Predictions of a model fitted to DFT (not calculations):

LaGaO$_{3}$ (100) (orthorhombic perovskite type) covered by Au (111) by ML-r²SCAN+rVV10 (remark: this method failed a lab check) => work of interfacial separation per unit area 0.84 J/m2
SrF$_{2}$ (110) (fluorite type) covered by La (001) by ML-r²SCAN+rVV10 (remark: this method failed a lab check) => work of interfacial separation per unit area 0.73 J/m2
B-ended ZrB$_{2}$ (0001) (aluminium diboride type) covered by Li (110) by ML-r²SCAN+rVV10 (remark: this method failed a lab check) => work of interfacial separation per unit area 4.01 J/m2
Na$_{2}$O (111) (antifluorite type) covered by Sc (0001) by ML-r²SCAN+rVV10 (remark: this method failed a lab check) => work of interfacial separation per unit area 0.80 J/m2
V(110) on Ta2C(01−11) (anti-CdI2 structure) by ML-r²SCAN+rVV10 (remark: this method failed a lab check) => work of interfacial separation per unit area 4.73 J/m2
HfC (001) (rock salt type) covered by Ag (111) by ML-r²SCAN+rVV10 (remark: this method failed a lab check) => work of interfacial separation per unit area 1.71 J/m2
Mo$_{2}$C (110) (ζ-Fe2N type) covered by Ru (0001) by ML-r²SCAN+rVV10 (remark: this method failed a lab check) => work of interfacial separation per unit area 4.70 J/m2
ZnWO$_{4}$ (010) (wolframite type) covered by CoAl (110) by ML-r²SCAN+rVV10 (remark: this method failed a lab check) => work of interfacial separation per unit area 1.04 J/m2